Estimates from a network trained on simulations:

PuCaO2 [I41/amd, no. 141] by ML-r²SCAN -> estimated bandgap 0.00 eV
YAg2Mg3 [Cmcm] by ML-r²SCAN -> estimated bandgap 0.00 eV
Ca3Bi2Te6 [R-3m] by ML-r²SCAN+rVV10 -> estimated bandgap 1.12 eV
Y3B3As6C2 [P31m, no. 157] by ML-r²SCAN -> estimated bandgap 0.00 eV
MgCuBe4 [F-43m] by ML-r²SCAN -> estimated bandgap 0.00 eV
Cu2CdSnTe3S [Cm] by ML-r²SCANh -> estimated bandgap 0.65 eV
Sn2ScMg5Y [P3, no. 143] by ML-r²SCAN -> estimated bandgap 0.00 eV
Ni6CaSr2Ge6 [P1, no. 1] by ML-r²SCAN+U -> estimated bandgap 0.00 eV